Output of a DFT surrogate for materials that may not exist.

formula, functional, remark, ideal work of separation [J/m2]
Cu (001) on Y2Si2O7 (110), ML-r²SCAN+rVV10, this method failed a lab check, 1.0
Pb (111) on La2SiO5 (−101), ML-r²SCAN+rVV10, this method failed a lab check, 0.5
CuAu (101) on La2SiO5 (100), ML-r²SCAN+rVV10, this method failed a lab check, 0.9
Sb(0001) on Ti-ended Ti2AlN(0001) (211 MAX structure), ML-r²SCAN+rVV10, this method failed a lab check, 2.2
Li (110) on B-terminated ScB2 (0001), ML-r²SCAN+rVV10, this method failed a lab check, 3.9
Pd (111) on TaSi2 (0001), ML-r²SCAN+rVV10, this method failed a lab check, 4.9
In (101) on PbWO4 (101), ML-r²SCAN+rVV10, this method failed a lab check, 0.4
Ca(111) on Hf-ended SrHfO3(101) (orthorhombic perovskite structure), ML-r²SCAN+rVV10, this method failed a lab check, 1.4
Os (0001) on TaB (111), ML-r²SCAN+rVV10, this method failed a lab check, 5.5
Mo (110) on BaO-terminated BaZrO3 (001), ML-r²SCAN+rVV10, this method failed a lab check, 0.9
Pb(001) on MoO2(010) (tugarinovite structure), ML-r²SCAN+rVV10, this method failed a lab check, 0.5
Al (001) on Ta3N5 (011), ML-r²SCAN+rVV10, this method failed a lab check, 1.4
CoAl(110) on MoO2(010) (tugarinovite structure), ML-r²SCAN+rVV10, this method failed a lab check, 2.0
W(110) on In2O3(01−12) (corundum structure), ML-r²SCAN+rVV10, this method failed a lab check, 2.9
Cu (111) on Pt2Si (101), ML-r²SCAN+rVV10, this method failed a lab check, 2.9
Pd(111) on Mo-ended Mo3Si(001) (A15 structure), ML-r²SCAN+rVV10, this method failed a lab check, 4.4
Ga (010) on Al-terminated Ti2AlC (0001), ML-r²SCAN+rVV10, this method failed a lab check, 2.1
Tl(0001) on Ta2B(101) (CuAl2 structure), ML-r²SCAN+rVV10, this method failed a lab check, 2.2
Au (001) on Pd-terminated PdCoO2 (0001), ML-r²SCAN+rVV10, this method failed a lab check, 3.5
RuAl(110) on Li3PO4(010) (lithiophosphate structure), ML-r²SCAN+rVV10, this method failed a lab check, 0.6
Sc (0001) on SrHfO3 (001), ML-r²SCAN+rVV10, this method failed a lab check, 2.1
Rh (001) on Al-terminated Nb2AlC (0001), ML-r²SCAN+rVV10, this method failed a lab check, 5.5
CuPd (110) on KCl (001), ML-r²SCAN+rVV10, this method failed a lab check, 0.5
Ga (010) on V2C (110), ML-r²SCAN+rVV10, this method failed a lab check, 3.3